# Surrogate-model predictions for possibly hypothetical materials

β-(InₓGa₁₋ₓ)₂O₃ (x = 0.25)/β-Al₀.₂₅In₀.₅Ga₁.₂₅O₃ interface, coherently strained to (2̄01)-oriented β-AlIn₀.₅Ga₀.₅O₃ by an ML model of a dielectric-dependent hybrid + SOC (remark: this method failed a lab check) → electron barrier from the first layer into the second 0.13 eV